According to ML-r2SCAN, amorphous (Hf$_{0.81}$Ti$_{0.19}$)O$_2$ (remark: a learned potential made the glass) has a static dielectric constant of 21.

At the ML-r2SCAN level, amorphous Si23.2Zr13.6O42.3N20.9 (remark: a learned potential made the glass) shows a static dielectric constant of 11.

At the ML-r2SCAN level, amorphous La23Ti9.7Hf4.5O62.8 (remark: a learned potential made the glass) shows a static dielectric constant of 24.

At the ML-r2SCAN level, amorphous Sr70B30 oxynitride with 35% N (remark: a learned potential made the glass) shows a static dielectric constant of 13.

At the ML-r2SCAN level, amorphous La29.6Ge8.6Hf4.7O29.7N27.4 (remark: a learned potential made the glass) shows a static dielectric constant of 25.

At the ML-r2SCAN level, amorphous Al68B17Si15 oxide (remark: a learned potential made the glass) shows a static dielectric constant of 6.9.

At the ML-r2SCAN level, amorphous SiBN:H (6 at.% Si, 44 at.% B, 32 at.% N and 18 at.% H, 1.893 g/cc) (remark: a learned potential made the glass) shows a static dielectric constant of 6.0.

At the ML-r2SCAN level, amorphous Ga24Ge8Te64Se4 (remark: a learned potential made the glass) shows a static dielectric constant of 21.

At the ML-r2SCAN level, amorphous GeSbSe (atomic ratio Ge:Sb:Se = 32:15:53) (remark: a learned potential made the glass) shows a static dielectric constant of 20.

According to ML-r2SCAN, amorphous Ti58Ta34Ba8 oxide (remark: a learned potential made the glass) has a static dielectric constant of 24.

According to ML-r2SCAN, amorphous Sn15.5Ga13.6Zn9.7O61.2 (remark: a learned potential made the glass) has a static dielectric constant of 14.

According to ML-r2SCAN, amorphous La25.4Al9Ti4.7O60.9 (remark: a learned potential made the glass) has a static dielectric constant of 22.